Estimates for ideal, clean interfaces

- Fm-3m Rh(110) on I4/mcm CuAl2(101): surrogate r2SCAN+rVV10 work of separation 4.97 J/m²
- Ta<sub>2</sub>Si (101) [I4/mcm] covered by YNi<sub>2</sub> (100) [Fd-3m]: surrogate r2SCAN+rVV10 work of separation 3.85 J/m²
- Pt<sub>3</sub>Si (11-1) [C2/m] covered by Nb<sub>2</sub>Se (100) [C2/m]: surrogate r2SCAN+rVV10 work of separation 2.54 J/m²
- Ni (110) [Fm-3m] covered by WC (11-20) [P-6m2]: surrogate r2SCAN+rVV10 work of separation 4.08 J/m²